Zr (Im-3m), Zr migration by the vacancy mechanism, path: the easiest; ML-r2SCAN on a learned potential's paths; E_mig 0.33 eV
TmCoSn (P-62m, no. 189), interstitial cobalt (Co_i) diffusion, path: the easiest; ML-r2SCAN on a learned potential's paths; E_mig 0.70 eV
Ca2LaRu (Cmcm, no. 63), ruthenium vacancy migration, path: the easiest; ML-r2SCAN on a learned potential's paths; E_mig 1.37 eV
magnesium difluoride (P42/mnm, no. 136), interstitial magnesium (Mg_i) diffusion, ion charge: 2, path: the easiest; ML-HSE06 on a learned potential's paths; E_mig 0.57 eV
ZnFe7Si4O16 (Pc, no. 7), zinc vacancy migration, ion charge: 2, path: the easiest; ML-r2SCAN on a learned potential's paths; E_mig 1.06 eV
Co3PdP (Pm-3m, no. 221), interstitial phosphorus (P_i) diffusion, path: the easiest; ML-r2SCAN on a learned potential's paths; E_mig 1.23 eV
magnesium silicon arsenide (I-42d, no. 122), magnesium vacancy migration, ion charge: 2, path: the easiest; ML-HSE06 on a learned potential's paths; E_mig 0.53 eV
ordered Hf0.5Ti0.5O2 (P-1, no. 2), oxygen vacancy migration, ion charge: -2, path: the easiest; ML-HSE06 on a learned potential's paths; E_mig 0.65 eV
CsRaAs (F-43m, no. 216), cesium vacancy migration, ion charge: 2, path: the easiest; ML-HSE06 on a learned potential's paths; E_mig 0.37 eV
barium tetragermanate (P321, no. 150), barium vacancy migration, ion charge: 2, path: the easiest; ML-r2SCAN on a learned potential's paths; E_mig 1.16 eV
Ca3Hf2O7 (Cmcm, no. 63), oxygen vacancy migration, ion charge: -2, path: the easiest; ML-r2SCAN on a learned potential's paths; E_mig 0.68 eV
MgCo3FeO8 (C2/m, no. 12), oxygen vacancy migration, ion charge: -2, path: the easiest; ML-HSE06 on a learned potential's paths; E_mig 1.51 eV